formula & space group & functional & remark & result \\
\hline
CsCuAu2S2 & C2/m & ML-DD-r2SCANH & - & predicted band gap E_g 2.59 eV \\
In0.625Ga0.375As/In0.25Ga0.75As on InP(001) & - & ML-HSE06 with spin–orbit coupling & this method failed a lab check & valence-band edge of In0.625Ga0.375As above that of In0.25Ga0.75As -0.06 eV \\
Sc2MnH6(311) slab & Fm-3m & ML-DFT (r2SCAN) & - & workfunction 3.03 eV \\
Zr2S(AsS4)2 & Cmce & ML-DFT (r2SCAN) & without LO-TO splitting & highest phonon wavenumber at q = 0 (without LO–TO splitting) 500 1/cm \\